Estimates, from a fitted model

Columns: ML-estimated band gap E_g [eV]; ML-estimated atomic volume [Å³]; ML-estimated highest phonon frequency ω_max [cm-1]; ML-estimated tensile modulus [GPa]; ML-estimated enthalpy of formation [eV/at.]
ZnGe0.5Sn0.5N2: 2.08 12.43 748 212 -0.29
orthorhombic CsRbZrSe3 (Cmcm): 1.82 34.8 268 28.4 -1.57
Ba2BiPO6: 3.33 16.42 985 84 -2.68
RbPr(SO4)2: 7.16 13.93 1202 63 -2.37
Bi2Te2.94S0.06: 0.18 33.6 149 47.3 -0.16
In3AsPb2S11: 2.07 25.1 423 35.6 -0.43
Ag2Al2GeTe6: 1.03 29.6 335 40.4 -0.34
Pb2.54Sn0.46O4: 2.53 17.31 629 62 -1.26
SbH10C3I: 3.77 13.22 3175 12.1 -0.11
Mg4ZnGa2Te8: 1.88 30.9 281 40.5 -0.76
Na2Co2W3O9: 1.33 11.84 784 132 -1.91
In2C3O9: 4.80 11.98 1692 73 -1.64
AsPAu: 0.84 19.77 407 95 -0.06
Ga6IrS11: 2.62 21.2 413 69 -0.85
BaGa2IrS6: 2.34 22.5 426 62 -1.12
N2H8TeI6: 1.63 21.9 2186 13.5 -0.20
In0.85Ga0.15As: 0.50 27.1 241 75 -0.30
KHgC3S2.6Se0.4N3: 3.41 21.2 2030 16.0 0.02
La0.8Ti3Nd1.2Ag2O10: 2.98 12.39 806 173 -2.93
Bi1.92In0.08Te3: 0.23 33.6 137 46.5 -0.18
SiH4: 9.61 13.79 2453 7.5 0.03
SrNClO3: 4.36 15.77 1421 39.9 -1.54
ZnAl0.28Ga1.72O4: 4.75 10.29 720 230 -2.32
B2Li4S6Sr: 3.67 19.56 917 40.3 -1.29
Rb4BaSb2O8 (Ibam): 3.80 19.25 713 55 -2.01
Cu3Re2WO12: 1.70 12.41 997 78 -1.48
K0.5Ag1.5TiCu2S4: 1.80 20.4 431 53 -0.76
Sb1.96P0.04O3: 3.35 16.66 779 50.0 -1.49
KGaS2: 3.65 24.9 394 37.4 -1.26
MgSeO3: 5.43 11.65 817 141 -1.89
KBe2F5: 10.90 13.05 940 43.5 -3.50
monoclinic La4Se3N2 (C2/c): 1.89 24.9 431 83 -2.08